(1 1 -2) MoBa3O6 surface (space group P2_1/c, monoclinic) by ML-r²SCAN => surface energy 0.66 J/m2
(1 0 -1) Ti4Ca3Ba2Si4N14 surface (space group Pm, monoclinic) by ML-r²SCAN => surface energy 1.44 J/m2
(2 1 0) Sr2SnO8H8 surface (space group P2_1/c, monoclinic) by ML-r2SCAN+rVV10 => surface energy 0.67 J/m2
CsBaAu2Sb2 (space group P-3m1), (0001) surface by ML-r2SCAN+rVV10 => surface energy 0.47 J/m2
(1 1 2) In4Ba9 surface (space group I4/m, tetragonal) by ML-r²SCAN => surface energy 0.40 J/m2
(1 0 0) SnY3N surface (space group Pm-3m, cubic) by ML-PBEsol => surface energy 0.99 J/m2
CsRbSc2O4 (space group Pc), (101) surface by ML-r2SCAN+rVV10 => surface energy 0.89 J/m2
(01-15) Pt3GeB surface (space group R-3m, rhombohedral) by ML-r²SCAN => surface energy 1.12 J/m2
(2 1 1) NiPd surface (space group Pm-3m, cubic) by ML-r²SCAN => surface energy 1.82 J/m2
CuMg(SH)4 (space group P-1), (101) surface by ML-r2SCAN+U+rVV10 => surface energy 0.27 J/m2
(1 1 2) NiCu2O3 surface (space group C2/m, monoclinic) by ML-r2SCAN+U+rVV10 => surface energy 1.34 J/m2
(1 1 0) P3AsTe2 surface (space group C2/c, monoclinic) by ML-r2SCAN+rVV10 => surface energy 0.23 J/m2